A fitted model's guesses for materials that may not exist

Compound  Symmetry  System  Theory  Remark  Result
largely disordered Ir3La on top of amorphous HfSiO4  -  -  ML-DFT (r2SCAN)  a learned potential made the glass  unrelaxed interfacial separation energy per unit area 2.2 J/m2
Mg24TaV15O64  R3m  -  ML-hybrid DFT (HSE06)  -  predicted energy band gap 5.0 eV
Ge5Ni13Rh2  I4/m  (100) surface  an ML model of the study of adsorption in HSE06 (starting from r2SCAN's structures)  -  HSE06 adsorption energy of CO -2.0 eV
amorphous Si0.55B0.34Ga0.11O1.62N0.103  -  -  ML-r2SCAN+rVV10  a learned potential made the glass  ρ 2.3 g cm⁻³
SrBiF5  I4122  at T = 300 K  ML-DFT (r2SCAN)  -  k_L (no isotope scattering) 1.6 W/(m K)
K2O(111) on top of InGaN2(110) [wurtzite (10-10)]  -  -  ML-r2SCAN+rVV10  this method failed a lab check  W_sep 1.0 J/m2
BeSiP2  C222  -  ML-G0W0 with spin-orbit coupling  -  predicted energy band gap 2.0 eV
Pb(111) on YAlO3(001) (orthorhombic perovskite structure)  -  -  ML-r2SCAN+rVV10 with HSE06 band edges  -  electron Schottky barrier 3.4 eV
β-Al1.5In0.25Ga0.25O3/β-(Al0.375Ga0.625)2O3 (substrate: β-In0.5Ga1.5O3(001))  -  -  an ML model of a dielectric-dependent hybrid + spin-orbit coupling  this method failed a lab check  VBO (β-Al1.5In0.25Ga0.25O3 − β-Al0.75Ga1.25O3) -0.2 eV
Sr2CuRuO6  I4/m  -  ML-DFT (r2SCAN)  -  predicted energy band gap 0.0 eV
Ba3Hf2MoO9  C2/m  Va_Hf center, at the defect's most favorable μ limit  ML-r2SCAN with HSE06 band edges  further charges may be stable  defect formation enthalpy with the Fermi energy at midgap 1.8 eV
In0.5625Al0.1875Ga0.25As/In0.75Al0.25As0.125P0.875 (substrate: InP(110))  -  -  ML-HSE06 + spin-orbit coupling  this method failed a lab check  CBO (In0.75Al0.25As0.125P0.875 − In0.5625Al0.1875Ga0.25As) 0.3 eV
P63/mmc V2AlC(0001) on R-3m Bi2Te3(0001)  -  -  ML-r2SCAN+rVV10  this method failed a lab check  W_sep 2.4 J/m2
two-layer TaOsBr4 slab  -  -  ML-r2SCAN+rVV10  this method failed a lab check  work of separation W_sep 0.24 J/m2
Al6TcSi16SeO48  P1  -  ML-r2SCAN+rVV10  -  rigidity modulus 39 GPa
CsFeAlH6  P312  -  ML-DFT (r2SCAN)  -  predicted energy band gap 1.6 eV
La4RhAg  F-43m  -  ML-DFT (r2SCAN)  -  rigidity modulus 14 GPa
InAlP (In content 62.5%)/Al0.25Ga0.75As0.625Sb0.375 (substrate: GaAs(001))  -  -  ML-HSE06 + spin-orbit coupling  this method failed a lab check  CBO (Al0.25Ga0.75As0.625Sb0.375 − In0.625Al0.375P) 0.0 eV
La7GaGe16Au16  Ibam  -  ML-DFT (r2SCAN)  -  plasma frequency ω_p 3.2 eV
KTaO3/LaAl0.25Sc0.75O3 (substrate: Sr0.5Pb0.5SnO3(001))  -  -  an ML model of a dielectric-dependent hybrid + spin-orbit coupling  this method failed a lab check  VBO (KTaO3 − LaAl0.25Sc0.75O3) 0.0 eV
Sc2Mn3Sn3  R3  Mn and Sc on each other's sites, charge: 0  ML-DFT (r2SCAN)  -  antisite pair formation energy (nearby sites) 0.6 eV
Ta6Y16Te7  Fm-3m  -  ML-DFT (r2SCAN)  without LO-TO splitting  highest-frequency Γ mode without LO–TO splitting 207 cm⁻¹
amorphous Ge40Sb11Te29Se20 (at.%)  -  -  ML-r2SCAN+D3  a learned potential made the glass  predicted bandgap energy with band tails omitted 1.1 eV
bcc wolfram  -  Cu at infinite dilution  ML-DFT (r2SCAN)  -  enthalpy of solution from the pure element 1.6 eV
CaMn2H4(100) surface  Pbcm  from the bulk band edges  ML-r2SCAN+U  -  E_vac − E_VBM 3.6 eV
Sb3ZnC  Pm-3m  neutral Va_Zn center, μ_Zn at the Zn-rich limit  ML-DFT (r2SCAN)  -  formation energy E_f 0.1 eV
Li9Mn5C9O30  Ama2  -  ML-r2SCAN+U  -  hole effective mass m_h* 14 m_e
β-(In0.25Ga0.75)2O3/β-AlIn0.25Ga0.75O3 (substrate: β-Ga2O3(001))  -  -  an ML model of a dielectric-dependent hybrid + spin-orbit coupling  this method failed a lab check  VBO (β-In0.5Ga1.5O3 − β-AlIn0.25Ga0.75O3) 0.3 eV
VSb2/AlGaAs2(110) Schottky contact  -  -  ML-DFT (r2SCAN)  -  interface energy 0.9 J/m2
two-layer SnBr2 slab  -  -  ML-r2SCAN+rVV10  this method failed a lab check  work of separation W_sep 0.21 J/m2
Y4Cu3RuSi4  P-4m2  -  ML-DFT (r2SCAN)  -  E_form -0.7 eV atom⁻¹
amorphous B61Lu27Na12 oxide  -  -  ML-r2SCAN+rVV10  a learned potential made the glass  formation energy E_f -2.9 eV atom⁻¹